Surrogate-model predictions

Calculations on LaTe (100)/Ca3PN (100) with ML-estimated r2SCAN+rVV10 (remark: this method failed a lab check: work of separation) yield an ideal work of separation (W_sep) of 1.4 J m⁻².
Calculations on Pm-3m TiRu(100) on Fm-3m ZrO2(111) with ML-estimated r2SCAN+rVV10 (remark: this method failed a lab check: work of separation) yield an ideal work of separation (W_sep) of 2.7 J m⁻².
With ML-estimated r2SCAN+rVV10, we obtain for Ta2Ni (110)/PdSe2 (001) (remark: this method failed a lab check: work of separation) an ideal work of separation (W_sep) of 3.3 J m⁻².
Calculations on TiAl3 (101)/Bi (01-12) with ML-estimated r2SCAN+rVV10 yield an ideal work of separation (W_sep) of 1.9 J m⁻².
Calculations on P63/mmc AlTi4N3(0001) on Fm-3m PbSe(100) with ML-estimated r2SCAN+rVV10 (remark: this method failed a lab check: work of separation) yield an ideal work of separation (W_sep) of 3.1 J m⁻².
Calculations on CrO2 (110)/CrSi2 (10-10) with ML-estimated r2SCAN+rVV10 (remark: this method failed a lab check: work of separation) yield an ideal work of separation (W_sep) of 3 J m⁻².
With ML-estimated r2SCAN+rVV10, we obtain for Co2MnSn (110)/PtGe2 (101) an ideal work of separation (W_sep) of 2.8 J m⁻².
With ML-estimated r2SCAN+rVV10, we obtain for SiO2 (001) [I-42d]/SrMg2N2 (10-11) an ideal work of separation (W_sep) of 2.4 J m⁻².
Calculations on Mn3Ga (001)/AlGa3N4 (010) [wurtzite (11-20)] with ML-estimated r2SCAN+rVV10 (remark: this method failed a lab check: work of separation) yield an ideal work of separation (W_sep) of 2.6 J m⁻².
With ML-estimated r2SCAN+rVV10, we obtain for Re (0001) on MnP-type PtSi (210) (remark: this method has passed no lab check, and failed one on pairs that react) a separation work of 3.3 J m⁻².
With ML-estimated r2SCAN+rVV10, we obtain for Pm-3m ScPt(110) on Pm-3n Nb3Au(110) an ideal work of separation (W_sep) of 3.4 J m⁻².
With ML-estimated r2SCAN+rVV10, we obtain for body-centered cubic W (110)/TlBiS2 (01-12) (remark: this method failed a lab check: work of separation) an ideal work of separation (W_sep) of 2.3 J m⁻².
Calculations on P6/mmm YSi2(10-11) on Pm-3m RuAl(111) with ML-estimated r2SCAN+rVV10 yield an ideal work of separation (W_sep) of 4.6 J m⁻².
With ML-estimated r2SCAN+rVV10, we obtain for Zr5Al3C (0001)/BaMg2Bi2 (0001) (remark: this method failed a lab check: work of separation) an ideal work of separation (W_sep) of 2.4 J m⁻².
Calculations on NbTe2 (20-1)/InP (110) with ML-estimated r2SCAN+rVV10 (remark: this method failed a lab check: work of separation) yield an ideal work of separation (W_sep) of 0.3 J m⁻².
With ML-estimated r2SCAN+rVV10, we obtain for ZnSb (001)/MgI2 (01-11) an ideal work of separation (W_sep) of 0.2 J m⁻².
With ML-estimated r2SCAN+rVV10, we obtain for Fe (110)/LaNi2 (100) an ideal work of separation (W_sep) of 3.2 J m⁻².
Calculations on Pnma TiB(001) on I-4 Cu2ZnGeTe4(001) with ML-estimated r2SCAN+rVV10 (remark: this method failed a lab check: work of separation) yield an ideal work of separation (W_sep) of 2.8 J m⁻².
With ML-estimated r2SCAN+rVV10, we obtain for SrF2 (111)/KLaTe2 (0001) an ideal work of separation (W_sep) of 0.1 J m⁻².
With ML-estimated r2SCAN+rVV10, we obtain for P63/mmc Tm(0001) on P63/mcm Hf5Ge3(10-11) an ideal work of separation (W_sep) of 2.9 J m⁻².
Calculations on TlBr (110)/SiC2N4 (110) with ML-estimated r2SCAN+rVV10 yield an ideal work of separation (W_sep) of 0.2 J m⁻².
With ML-estimated r2SCAN+rVV10, we obtain for ScAl3 (110)/AgI (110) (remark: this method failed a lab check: work of separation) an ideal work of separation (W_sep) of 1.2 J m⁻².
Calculations on Ga (010) on thortveitite-type Y2Si2O7 (110) with ML-estimated r2SCAN+rVV10 (remark: this method failed a lab check: a work of adhesion's change between two substrates) yield a separation work of 0.7 J m⁻².
Calculations on ZrB2 (0001)/BP (110) with ML-estimated r2SCAN+rVV10 (remark: this method failed a lab check: work of separation) yield an ideal work of separation (W_sep) of 3.7 J m⁻².
Calculations on P21/m ZrSe3(001) on F-43m GaSb(110) with ML-estimated r2SCAN+rVV10 yield an ideal work of separation (W_sep) of 0.2 J m⁻².
With ML-estimated r2SCAN+rVV10, we obtain for HfMo2 (111)/Ti3O (0001) an ideal work of separation (W_sep) of 5.8 J m⁻².
Calculations on PbBrF (001)/YPO4 (110) with ML-estimated r2SCAN+rVV10 yield an ideal work of separation (W_sep) of 0.3 J m⁻².
Calculations on GaP (110)/BaB2Se6 (001) with ML-estimated r2SCAN+rVV10 yield an ideal work of separation (W_sep) of 0.3 J m⁻².
With ML-estimated r2SCAN+rVV10, we obtain for NiSb (10-10)/NiSi2 (111) an ideal work of separation (W_sep) of 1.2 J m⁻².
With ML-estimated r2SCAN+rVV10, we obtain for TiIr3 (110)/NbB2 (0001) an ideal work of separation (W_sep) of 6.3 J m⁻².
With ML-estimated r2SCAN+rVV10, we obtain for Sb (0001) on B-type pentoxide-type Nb2O5 (111) (remark: this method failed a lab check: a work of adhesion's change between two substrates) a separation work of 0.3 J m⁻².
Calculations on Sr (10-10)/ScGe (010) with ML-estimated r2SCAN+rVV10 yield an ideal work of separation (W_sep) of 1.2 J m⁻².